{"formula": "monoclinic Cs3BAsP", "sg": "#9", "case": "at 300 K", "xc": "ML-r²SCAN", "specific-heat-weighted anharmonic phonon linewidth in percent of frequency": 6.30}
{"formula": "trigonal manganese(II) metaphosphate", "sg": "#162", "case": "at 300 K", "xc": "ML-r2SCAN+U", "specific-heat-weighted anharmonic phonon linewidth in percent of frequency": 1.16}
{"formula": "triclinic Mg2AlCr3S8", "sg": "#1", "case": "at 300 K", "xc": "ML-r²SCAN", "specific-heat-weighted anharmonic phonon linewidth in percent of frequency": 0.64}
{"formula": "Cu2CdSnP2S2", "sg": "Fmm2", "case": "at 300 K", "xc": "ML-r2SCAN+rVV10", "specific-heat-weighted anharmonic phonon linewidth in percent of frequency": 1.63}